amorphous arsenic-tellurium-selenium (9 at.% As, 42 at.% Te and 49 at.% Se) was studied in ML-HSE06 (remark: a learned potential made the glass), where its predicted energy gap excluding band tails equals 1.5 eV.